Estimates, from a fitted model

# ML-estimated formation energy [eV/atom]; ML-estimated mean atomic volume [Å³]
Co2AgAl5O10 is -2.73, 10.13
CaI3F17 is -1.91, 15.85
Ga0.2Ge0.8 is 0.01, 21.6
Al2Co is -0.40, 13.65
LuBr3 is -2.12, 33.2
Sr4NaSb3O12 is -2.49, 13.11
AgSe2 is -0.08, 22.7
MgH4Br2O2 (C2/m) is -1.36, 14.32